Learned estimates of DFT results

Q: What does ML-r2SCAN give for Ag₂KCs₃F₉ [Cc, no. 9]?
A: The hole mass is 13.9 m_e.

Q: What does ML-r2SCAN+rVV10 give for C₁₈H₁₂In₂S₄ [P2₁/c, no. 14]?
A: The hole mass is 4.1 m_e.

Task: estimate the ML-r2SCAN result for CaBi₃S₁₃P₃ [P2₁/m, no. 11].
Answer: hole mass 2.23 m_e

Q: What does ML-r2SCAN+rVV10 give for Rb₂Se₂ [P-62m, no. 189]?
A: The hole mass is 2.50 m_e.

Task: estimate the ML-r2SCAN+rVV10 result for HgMg₂O₃ [Cc, no. 9].
Answer: hole mass 2.63 m_e

Task: estimate the ML-r2SCAN result for C₇H₆N₂S₂ [P2₁/c, no. 14].
Answer: hole mass 5.7 m_e

Q: What does ML-r2SCAN+U give for FeAl2Rh3O9 [P63/mmc]?
A: The hole mass is 5.1 m_e.

Task: estimate the ML-r2SCAN result for VCdCaO₃Te [P2₁/m, no. 11].
Answer: hole mass 2.09 m_e

Task: estimate the ML-r2SCAN result for NbRbS₂ [P6₃/mmc, no. 194].
Answer: hole mass 0.57 m_e

Q: What does ML-r2SCAN give for Ra3ZnTa2O9 [P-3m1]?
A: The hole mass is 1.93 m_e.

Task: estimate the ML-r2SCAN+rVV10 result for Ge₄H₇InO₅ [Cmcm, no. 63].
Answer: hole mass 1.95 m_e

Task: estimate the ML-r2SCAN result for Y2OS2 [P21/c].
Answer: hole mass 1.08 m_e